A fitted model's guesses for real and hypothetical materials (not simulated directly).

We ran ML-r2SCAN on a neutral S vacancy in Y5AsS4 [Immm] (S-rich) and found that its E_f is 4.5 eV.

We ran ML-r²SCAN+rVV10 on CaRhIn [Pnma, no. 62] and found that its compression modulus is 82 GPa.

When Ba2Na3RhAs4 [P-4m2, no. 115] is calculated with ML-HSE06, the estimated bandgap energy is 0.0 eV.

We ran ML-r2SCAN on amorphous Fe84B13Ta3 (remark: a learned potential made the glass) and found that its mass density (ρ) is 7.9 g cm⁻³.

We ran ML-r2SCAN on Rb2Mg6Mn5Pt32Au3 [R-3m, no. 166] and found that its plasma energy ħω_p (r2SCAN) is 2.8 eV.

When Fm-3m Pt(110) on Pmn21 Ag3AsS4(010) is calculated with ML-r²SCAN+rVV10 (remark: this method failed a lab check), the interface separation energy is 2.1 J m⁻².

We ran ML-r²SCAN with HSE06 band edges on TaGe2/Cd2SeTe(001) (remark: this method failed a lab check) and found that its n-type Schottky barrier height is 0.1 eV.

We ran ML-r²SCAN+rVV10 on the ZrSe2 monolayer/1T-TaSe2 interface and found that its work of adhesion W_adh for rigid separation is 0.3 J m⁻².

When the (10-1) facet of Al4N3 [C2/m, no. 12] is calculated with ML-r²SCAN+rVV10, the workfunction is 3.1 eV.

When the (01-11) surface of Ti2Ni3Zn [P-3m1] is calculated with ML-r2SCAN, the specific surface energy is 2.1 J m⁻².

We ran ML-r²SCAN+rVV10 on the (21-31) facet of ordered In1.5Ga0.5O3 [R-3, no. 148] and found that its E_vac − E_VBM is 6.1 eV.

We ran ML-r²SCAN+U on TlBa2PuO6 [C2/m, no. 12] and found that its ΔEf is -2.6 eV per atom.